Dy2AsSe [P-4m2]
functional: ML-r2SCAN+rVV10, from the Fermi surface
mean plasma frequency: 4.7 eV

ReLaPO [P4/nmm], (100) facet
functional: ML-r2SCAN meta-GGA
work function: 3.4 eV

molybdenum rhenium carbide Mo3ReC2 [P-6m2]
functional: ML-r2SCAN meta-GGA
phonon-limited resistivity at 300 K: 18 μΩ cm

RhTe (10-10) [P6_3/mmc] on top of ZrSiS (001) [P4/nmm]
functional: ML-r2SCAN+rVV10
remark: this method failed a lab check
work of separation: 0.4 J/m²

Cd2ZnSe2S [Cmc21], Li on Zn's site
functional: ML-r2SCAN+rVV10 with HSE06 band edges
remark: further charges may be stable
transition level above valence band (0/-1): 0.2 eV

La-Pd-In compound LaPdIn2 [Cmcm]
functional: ML-r2SCAN meta-GGA
phonon-limited resistivity at 300 K: 58 μΩ cm

GeNb2O6 [Cc]
functional: ML-r2SCAN meta-GGA
predicted band gap: 2.0 eV

lithium cobalt nitride Li8CoN3 [C2/m], N on the Li site
functional: ML-r2SCAN with HSE06 band edges
remark: further charges may be stable
transition level above valence band (+1/0): 0.7 eV